Machine-learning estimates for real and hypothetical materials

TiAl(101)/fluorite-structured CaF₂(111) interface by ML-r2SCAN+rVV10 with HSE06 band edges → Schottky barrier Φn 2.81 eV
Au7 Mo1 Si14 W2 [I4/mmm] by ML-r2SCAN meta-GGA → rigidity modulus 68 GPa